Every entry in this file is a machine-learned estimate of what the listed functional would return, not a calculated or measured result. Some random noise has been added.

For Mg at a site normally held by Ge at the interface that Ge(110) forms with TiN (rock salt) (remark: an idealized interface), we find the surrogate r2SCAN meta-GGA bulk-to-interface segregation energy to be about -2.3 eV.
The entry for Zr2Cu on Si(111) with a single N atom replacing Si at the interface (remark: an idealized interface) records the surrogate r2SCAN meta-GGA segregation energy (minimum dopant energy over interface sites minus its energy within the semiconductor) as about -2.3 eV.
At the surrogate r2SCAN meta-GGA level, the segregation energy (dopant energy at the best interface site minus that inside the semiconductor) for Al substituting for Si at the junction of Hf3Si2 (U3Si2 type) and Si(111) (remark: an idealized interface) is -1.5 eV.
Evaluating the interface segregation energy for substitutional P on the Si site placed at the V3Ge-on-SiGe(110) interface (remark: an idealized interface) with surrogate r2SCAN meta-GGA gives -1.5 eV.
With exchange and correlation described by surrogate r2SCAN meta-GGA, the interface segregation energy (referenced to the dopant inside the semiconductor, negative if the best interface site attracts it) for an extra N atom between lattice sites at the boundary between Si(110) and a film of HfRh3 (remark: an idealized interface) is about -1.68 eV.
The surrogate r2SCAN meta-GGA result for the interface segregation energy (referenced to the dopant inside the semiconductor, negative if the best interface site attracts it) of the YAs/SiGe(001) interface with an interstitial Al atom (remark: an idealized interface) is -1.8 eV.
The minimum segregation energy (interface minus semiconductor interior, at the most favourable site) obtained with surrogate r2SCAN meta-GGA for interstitial Hf at the boundary between Ge(110) and a film of ZrSi2 (C49) (remark: an idealized interface) is -2.5 eV.
The interface segregation energy for the C_Si substitutional defect sitting between the LaSe (relaxed from COD 1539378) film and the Si(111) surface (remark: an idealized interface), according to surrogate r2SCAN meta-GGA, is -0.4 eV.
